Task: estimate the ML-r2SCAN result for rhombohedral Ca₂Pt₃ZnMg₄ (R-3m).
Answer: imaginary dielectric function ε2 (interband only) at 3 eV 6.61